According to ML-r2SCAN+rVV10, Pmn21 Cu2ZnSiS4(010) on F-43m InP(110) (remark: this method failed a lab check) has a work of separation W_sep of 0.47 J m⁻².
According to ML-r2SCAN+rVV10, fcc Pb (100)/tetragonal AgInSe2 (110) (remark: this method failed a lab check) has a work of separation W_sep of 0.58 J m⁻².
According to ML-r2SCAN+rVV10, tetragonal SnO2 (100)/rhombohedral GeTe (11-20) (remark: this method failed a lab check) has a work of separation W_sep of 0.72 J m⁻².
According to ML-r2SCAN+rVV10, trigonal Pr2O3 (0001)/rock-salt PaN (111) (remark: this method failed a lab check) has a work of separation W_sep of 2.34 J m⁻².
According to ML-r2SCAN+rVV10, tetragonal TaP (001)/cubic BaF2 (110) (remark: this method failed a lab check) has a work of separation W_sep of 0.94 J m⁻².
At the ML-r2SCAN+rVV10 level, tetragonal Ta2Si (211)/tetragonal Cu2CdSiTe4 (001) (remark: this method failed a lab check) shows a work of separation W_sep of 1.87 J m⁻².
At the ML-r2SCAN+rVV10 level, C40 NbGe2 (10-10)/tetragonal AlInAs2 (100) [zincblende (110)] (remark: this method failed a lab check) shows a work of separation W_sep of 1.52 J m⁻².
According to ML-r2SCAN+rVV10, skutterudite IrAs3 (110)/rock-salt LiI (100) (remark: this method failed a lab check) has a work of separation W_sep of 0.54 J m⁻².
At the ML-r2SCAN+rVV10 level, rhombohedral TlSbTe2 (0001)/cubic K2O (110) (remark: this method failed a lab check) shows a work of separation W_sep of 0.63 J m⁻².
At the ML-r2SCAN+rVV10 level, cubic KBr (100)/cubic AlAs (110) (remark: this method failed a lab check) shows a work of separation W_sep of 0.20 J m⁻².
At the ML-r2SCAN+rVV10 level, tetragonal CuInS2 (110)/cubic ZrRu (110) (remark: this method failed a lab check) shows a work of separation W_sep of 2.59 J m⁻².
According to ML-r2SCAN+rVV10, F-43m LiAlGe(110) on R-3m NaScO2(0001) (remark: this method failed a lab check) has a work of separation W_sep of 0.55 J m⁻².